Surrogate-model predictions

monoclinic HfO2, niobium substituting for hafnium next to tungsten substituting for hafnium | ML-HSE06 | binding energy (positive if they attract) (between neutral defects): 0.05 eV
4H-SiC, Sn in place of one Si atom next to an extra, interstitial H atom | ML-predicted HSE06 | binding energy (attraction positive) for Sn_Si(0) + H_i(+1) → Sn_Si–H_i(+1): 0.21 eV